Machine-learning estimates, not calculations

## zircon-type HfO4Si in I41/amd, tetragonal, diffusion of interstitial platinum, singly positive
estimated DFT-r2SCAN results
migration barrier: 0.71 eV

## zinc blende AsB in F-43m, cubic, V_{B}-mediated Nb_{B} diffusion, singly positive
ML-predicted DFT-HSE06 results
migration barrier: 4.27 eV

## 3C-CSi in F-43m, cubic, diffusion of interstitial titanium, doubly positive
estimated DFT-r2SCAN results
migration barrier: 2.25 eV

## bulk 2H-S2W in P63/mmc, hexagonal, diffusion of interstitial chromium, net charge 0
surrogate DFT-r2SCAN results
migration barrier: 1.12 eV